A fitted model's guesses for real and hypothetical materials.

CePd4Mg (F-43m), (111)-oriented surface
functional: ML-r²SCAN
H adsorption energy (r2SCAN): -0.7 eV

PrScO3 (Pnma), (101) surface
functional: an ML model of the study of adsorption in HSE06+D4 (starting from r2SCAN's structures)
E_ads(H) from HSE06+D4: 0.6 eV

Pt3Sb (I4/mcm), (101) surface
functional: ML-r²SCAN
CO adsorption energy (r2SCAN): -1.9 eV

WCr22C6 (Fm-3m), (331)-oriented surface
functional: ML-RPBE
adsorption energy of atomic carbon at the GGA-RPBE level: 0.5 eV

LiAlSi3O8 (P-1), (101) surface
functional: ML-RPBE
RPBE adsorption energy of CO: -0.5 eV

Cu4AgZn (P21/m), (010)-oriented surface
functional: ML-r²SCAN
S adsorption energy (r2SCAN): -1.4 eV

CuPbB (P-6m2), (0001)-oriented surface
functional: ML-RPBE
RPBE adsorption energy of CH3: 1.3 eV

Co4YbRh4 (P63/mmc), (10-11)-oriented surface
functional: ML-r²SCAN
O adsorption energy (r2SCAN): -0.8 eV

ordered Ti0.5Hf0.5O2 (R-3m), (0001)-oriented surface
functional: an ML model of the study of adsorption in HSE06 (starting from r2SCAN's structures)
Ead of H using HSE06: 0.8 eV

Y3NbNi2Sn3 (Immm), (110)-oriented surface
functional: an ML model of the study of adsorption in HSE06 (starting from r2SCAN's structures)
Ead of H using HSE06: -1.1 eV

silicon mononitride (P63mc), (10-10)-oriented surface
functional: an ML model of the study of adsorption in HSE06+D4 (starting from r2SCAN's structures)
COOH adsorption energy (HSE06+D4): -1.7 eV

HoHfMg2Si4 (C2), (011)-oriented surface
functional: ML-r²SCAN
N adsorption energy (r2SCAN): -1.3 eV